Machine-learning estimates, not calculations

[surrogate HSE06] wurtzite AlN (P63mc), Mg_Al substitutional defect adjacent to the Mn-on-Al substitution (remark: shallow levels aren't counted): transition level above valence band (-1/-2) = 3.02 eV